Estimated by a model fitted to DFT

{"formula": "RuAl(100)/Ba3GeO(010)", "xc": "ML-r2SCAN+rVV10", "remark": "this method failed a lab check: work of separation", "work of separation (WoS) [J m-2]": 1.59}
{"formula": "NiCl2(0001)/Mg4Ta2O9(0001)", "xc": "ML-r2SCAN+rVV10", "work of separation (WoS) [J m-2]": 0.39}
{"formula": "WSi-terminated W5Si3-structured W5Si3(110) with a Nb(110) overlayer", "xc": "ML-r2SCAN+rVV10", "remark": "this method has passed no lab check, and failed one on pairs that react", "interfacial cleavage energy [J m-2]": 4.77}
{"formula": "Pnnm PtGe2(110) on I4mm Pb2ZrTiO6(100) [perovskite (110)]", "xc": "ML-r2SCAN+rVV10", "remark": "this method failed a lab check: work of separation", "work of separation (WoS) [J m-2]": 1.25}
{"formula": "RuO2(101)/YMg(100)", "xc": "ML-r2SCAN+rVV10", "work of separation (WoS) [J m-2]": 5.45}
{"formula": "RhSi(100)/Ni3Si(100)", "xc": "ML-r2SCAN+rVV10", "work of separation (WoS) [J m-2]": 5.01}
{"formula": "hexagonal C(0001)/Hf2N2S(0001)", "xc": "ML-r2SCAN+rVV10", "remark": "this method failed a lab check: work of separation", "work of separation (WoS) [J m-2]": 0.42}
{"formula": "Mg(10-10)/Cu3Sn(001)", "xc": "ML-r2SCAN+rVV10", "work of separation (WoS) [J m-2]": 1.69}
{"formula": "TaB2(10-12)/TiRu(100)", "xc": "ML-r2SCAN+rVV10", "work of separation (WoS) [J m-2]": 5.42}
{"formula": "AlAs(110)/LaScO3(001)", "xc": "ML-r2SCAN+rVV10", "work of separation (WoS) [J m-2]": 1.96}
{"formula": "AuZn(110)/TiO2(101) (I4_1/amd)", "xc": "ML-r2SCAN+rVV10", "remark": "this method failed a lab check: work of separation", "work of separation (WoS) [J m-2]": 0.8}
{"formula": "SrHCl(001)/AlNbO4(001)", "xc": "ML-r2SCAN+rVV10", "work of separation (WoS) [J m-2]": 0.31}
{"formula": "GaP(110)/SrH2(100)", "xc": "ML-r2SCAN+rVV10", "work of separation (WoS) [J m-2]": 1.21}
{"formula": "NbIr(100)/VNi3(101)", "xc": "ML-r2SCAN+rVV10", "work of separation (WoS) [J m-2]": 5.99}
{"formula": "fluorite-structured CeO2(110) with a Pt3Sn(111) overlayer", "xc": "ML-r2SCAN+rVV10", "remark": "this method failed a lab check: a work of adhesion's change between two substrates", "interfacial cleavage energy [J m-2]": 1.11}
{"formula": "GaAs(100)/BeTe(100)", "xc": "ML-r2SCAN+rVV10", "work of separation (WoS) [J m-2]": 1.54}
{"formula": "LaInO3(100)/CsAu(110)", "xc": "ML-r2SCAN+rVV10", "work of separation (WoS) [J m-2]": 0.86}
{"formula": "Ru2B3(10-10)/CdSnAs2(100)", "xc": "ML-r2SCAN+rVV10", "remark": "this method failed a lab check: work of separation", "work of separation (WoS) [J m-2]": 1.79}
{"formula": "Ti3Ge(101)/Ti5Te4(100)", "xc": "ML-r2SCAN+rVV10", "work of separation (WoS) [J m-2]": 1.77}
{"formula": "Cmcm CrB(010) on Fm-3m Rb2Se(110)", "xc": "ML-r2SCAN+rVV10", "remark": "this method failed a lab check: work of separation", "work of separation (WoS) [J m-2]": 0.85}
{"formula": "Im-3m Mo(100) on Cmcm SrSn(111)", "xc": "ML-r2SCAN+rVV10", "work of separation (WoS) [J m-2]": 2.18}
{"formula": "Fm-3m ThN(111) on P-3m1 SrMg2Bi2(0001)", "xc": "ML-r2SCAN+rVV10", "remark": "this method failed a lab check: work of separation", "work of separation (WoS) [J m-2]": 1.31}
{"formula": "BaMoO3(110)/YPt3(110)", "xc": "ML-r2SCAN+rVV10", "work of separation (WoS) [J m-2]": 2.74}
{"formula": "YSb(100)/MgCu2(111)", "xc": "ML-r2SCAN+rVV10", "work of separation (WoS) [J m-2]": 1.79}